Estimated by a model fitted to DFT

compound, method, remark, W_sep [J m⁻²]
Pm-3m RuAl(100) on P6/mmm SrAg5(10-10), estimated r²SCAN+rVV10, -, 2.72
TiTc(100) (Pm-3m) on top of KrF2(101) (I4/mmm), estimated r²SCAN+rVV10, this method failed a lab check: work of separation, 7.13
P63/mmc V2GaC(10-10) on Pnma Ru2Si(010), estimated r²SCAN+rVV10, -, 2.74
CoPt(001) (P4/mmm) on top of NiSi2(111) (Fm-3m), estimated r²SCAN+rVV10, -, 3.87